Q: What does ML-DFT-r2SCAN give for orthorhombic Cd1 K2 Sn1 (Cmcm, #63)?
A: The m$_e$* is 0.55 m_0.

Task: estimate the ML-DFT-r2SCAN result for a solid solution of fluorine in silver at a temperature of 700 K.
Answer: grain boundary segregation free energy -0.60 eV

Task: estimate the ML-r2SCAN with HSE06 band edges result for the Hf$_5$Si$_3$/silicon(111) metal-semiconductor junction, with H segregation (remark: this method failed a lab check).
Answer: n-SBH 0.41 eV

Q: What does ML-r2SCAN+rVV10 give for orthorhombic F8 H2 Pu1 Sr1 (C222$_1$, #20)?
A: The m$_h$* is 33 m_0.

Task: estimate the ML-r2SCAN+rVV10 result for trigonal Ni1 S1 Ta1 (P$\bar{3}$m1, #164).
Answer: estimated bandgap 0.00 eV

Q: What does ML-DFT-r2SCAN give for the (110) face of cubic Ga7 Hf1 Ir1 O8 (F$\bar{4}$3m, #216)?
A: The surface formation energy is 1.11 J m⁻².

Task: estimate the ML-DFT-r2SCAN result for hexagonal As2 Li7 O19 Se3 Sm1 (P6$_3$, #173).
Answer: ion-clamped dielectric constant 2.93

Q: What does ML-DFT-r2SCAN give for LaCu2SnN (R-3m) (remark: without LO-TO splitting)?
A: The highest-frequency Γ mode without LO–TO splitting is 489 cm⁻¹.

Q: What does ML-r2SCAN+rVV10 give for trigonal Br8 Cd1 Li2 Po1 (P$\bar{3}$, #147)?
A: The estimated bandgap is 2.93 eV.

Task: estimate the ML-r2SCAN+rVV10 result for amorphous C47B24H18N11 at 2.757 g/cm³ (remark: a learned potential made the glass).
Answer: formation energy E$_f$ 0.19 eV/atom

Q: What does ML-r2SCAN+rVV10 give for triclinic Ba2 Ga2 Mg1 P4 (P$\bar{1}$, #2) (300 K)?
A: The k$_L$ (no isotope scattering) is 1.87 W/(m K).

Q: What does ML-r2SCAN with HSE06 band edges give for an Yb dopant on a Ca site (Yb$_{Ca}$) in trigonal As2 Ca1 Zn2 (P$\bar{3}$m1, #164) (at the defect's most favorable μ limit) (remark: further charges may be stable)?
A: The formation energy with the Fermi level at midgap is 0.07 eV.

Q: What does ML-DFT-HSE06 give for monoclinic Al1 Co1 Fe1 Ga1 Se5 (P2$_1$/c, #14)?
A: The estimated bandgap is 1.67 eV.

Q: What does an ML model of a dielectric-dependent hybrid + SOC give for β-Al1.5Ga0.5O3/β-Al1.25Ga0.75O3 on β-Al0.5In0.25Ga1.25O3(−201) (remark: this method failed a lab check)?
A: The CBM of β-Al$_{1.25}$Ga$_{0.75}$O$_3$ relative to β-Al$_{1.5}$Ga$_{0.5}$O$_3$ is -0.17 eV.

Task: estimate the ML-DFT-r2SCAN result for iron dissolved at low concentration in hexagonal hafnium metal (P6$_3$/mmc, #194).
Answer: E$_{sol}$ relative to the pure solute element 1.12 eV

Task: estimate the ML-r2SCAN with HSE06 band edges result for a Ni dopant on a Nb site (Ni$_{Nb}$) in tetragonal Nb1 O5 Sb1 (P4/n, #85) (remark: further charges may be stable).
Answer: ε(+1/0) − E$_v$ 1.29 eV

Q: What does ML-DFT-r2SCAN give for rhombohedral Li6 Mg4 Se2 Si2 Sr1 Te2 (R$\bar{3}$m, #166)?
A: The ε$_∞$ (r2SCAN) is 6.96.

Q: What does ML-DFT-r2SCAN give for monoclinic Bi1 Ca1 O5 Rh1 (C2/c, #15)?
A: The total (electronic + ionic) dielectric constant is 26.0.

Q: What does ML-DFT-r2SCAN give for monoclinic Na3 O9 Ru1 Sc3 (P2$_1$, #4)?
A: The m$_h$* is 10.2 m_0.

Task: estimate the ML-HSE06 + SOC result for the interface of GaAs$_{1-x}$Sb$_x$ (x = 0.25) with Hg$_{0.5625}$Zn$_{0.4375}$S$_{0.9375}$Te$_{0.0625}$ on GaP$_{0.8125}$Sb$_{0.1875}$(001) (remark: this method failed a lab check).
Answer: CBM of Hg$_{0.5625}$Zn$_{0.4375}$S$_{0.9375}$Te$_{0.0625}$ relative to GaAs$_{0.75}$Sb$_{0.25}$ -0.90 eV

Q: What does ML-r2SCAN+rVV10 with HSE06 band edges give for Fe on Cd's site in Ag2CdSiTe2Se2 (C2) (in the growth that favours it most) (remark: further charges may be stable)?
A: The formation energy with the Fermi level at midgap is 0.46 eV.

Task: estimate the ML-r2SCAN+rVV10 result for antimony(0001)/wurtzite-type beryllium oxide (10$\bar{1}$0) (remark: this method failed a lab check).
Answer: work of separation 0.25 J m⁻²

Task: estimate the ML-r2SCAN+rVV10 result for monoclinic Al2 Sb4 Sr3 (C2/c, #15).
Answer: m$_e$* 0.57 m_0

Task: estimate the ML model of a dielectric-dependent hybrid + SOC result for the interface of Sr$_{0.5}$Pb$_{0.5}$Hf$_{0.75}$Ge$_{0.25}$O$_3$ with PbTi$_x$Ge$_{1-x}$O$_3$ (x = 0.5) on LaScO$_3$(001) (remark: this method failed a lab check).
Answer: VBM of Sr$_{0.5}$Pb$_{0.5}$Hf$_{0.75}$Ge$_{0.25}$O$_3$ relative to PbTi$_{0.5}$Ge$_{0.5}$O$_3$ -0.20 eV

Q: What does ML-r2SCAN+rVV10 give for Gd2Zn2Ga4Sn4O19 (C2/c)?
A: The elastic shear modulus is 72 GPa.

Q: What does ML-DFT-r2SCAN give for orthorhombic Ni1 Sn2 Sr1 (Cmcm, #63)?
A: The resistivity ρ at 300 K is 23.5 μΩ-cm.

Task: estimate the ML-r2SCAN+U result for the (11$\bar{2}$0) face of rhombohedral Al6 Fe1 La1 O18 Sr6 (R$\bar{3}$, #148) (from the bulk band edges).
Answer: IP 4.02 eV

Q: What does ML-DFT-HSE06 give for MnInZrF7 (Cmcm)?
A: The ion-clamped dielectric constant is 2.65.

Task: estimate the ML-r2SCAN+rVV10 result for monoclinic Bi2 O5 Sn1 (P2$_1$/c, #14).
Answer: estimated bandgap 2.81 eV

Q: What does ML-HSE06 + SOC give for the interface of In$_x$Ga$_{1-x}$P (x = 0.5) with Cd$_{0.125}$Mg$_{0.875}$Se$_{0.9375}$Te$_{0.0625}$ on GaAs(001) (remark: this method failed a lab check)?
A: The VBM of In$_{0.5}$Ga$_{0.5}$P relative to Cd$_{0.125}$Mg$_{0.875}$Se$_{0.9375}$Te$_{0.0625}$ is 0.74 eV.

Task: estimate the ML-r2SCAN+rVV10 with HSE06 band edges result for a N dopant on a S site (N$_{S}$) in monoclinic Ag1 In1 S1 Se1 (Cc, #9) (at the defect's most favorable μ limit) (remark: further charges may be stable).
Answer: formation energy with the Fermi level at midgap 3.47 eV

Task: estimate the ML-DFT-r2SCAN result for tetragonal Al2 Er1 Ho1 Pd1 Sn1 (P4/mmm, #123).
Answer: ΔE$_f$ -0.78 eV/atom